Estimated by a model fitted to DFT

formula & functional & remark & result \\
\hline
Im-3m Na(110) on P21/c Pb2O3(10-1) & ML-r²SCAN+rVV10 & this method failed a lab check: work of separation & ideal work of separation (W$_{sep}$) 2.13 J m-2 \\
ScBO$_{3}$ (10$\bar{1}$4) [R$\bar{3}$c]/BaTiO$_{3}$ (210) [P4mm] & ML-r²SCAN+rVV10 & - & ideal work of separation (W$_{sep}$) 1.12 J m-2 \\
Pt3Sn(111) on CaO(001) (rock salt structure) & ML-r²SCAN+rVV10 & this method failed a lab check: a work of adhesion's change between two substrates & separation work 0.96 J m-2 \\
ZrTe$_{2}$ (0001) [P$\bar{3}$m1]/TbPO$_{4}$ (100) [I4$_{1}$/amd] & ML-r²SCAN+rVV10 & this method failed a lab check: work of separation & ideal work of separation (W$_{sep}$) 0.27 J m-2 \\